Estimates, from a fitted model

compound | ML-estimated enthalpy of formation ΔH_f [eV/atom]
HfRh2.96Ni0.04 -0.75
Al2Na4K2Br2O5 -2.36
Ge3Pt2O8 -1.42
HfAl1.59Zn1.41 -0.46
AlIO -2.20
CuH2 0.13
Cu8GeTe6 -0.14
lithium metathiogermanate (#9) -1.04
TiIr2 -0.64
Immm Zr3Al11 -0.46
F6Br6 -0.58
In9Co2Sr (#191) -0.18
Ga4O5 -2.17
Sc4SbTe3 -1.33
CuAg2Pt2F12 -1.48
K0.7Ba0.3B5.67 (#221) -0.26
SmNaF4 -3.99
VAl7Ce4 -0.47
H2CdCl2O -1.19
Cu6Se5 -0.19
YBe13 -0.18
YbErO3 -3.87
MgNiPbO4 -1.67
CaGa2H8 -0.13
YbSc2 -0.06
Sn6Zn5GdCe2 -0.50
CeNaRb2Cl6 -2.44
K8GeO6 -1.66
Y2CaO4 -3.74
SrAs -1.20
InK -0.22
I4/mcm KAs3 -0.26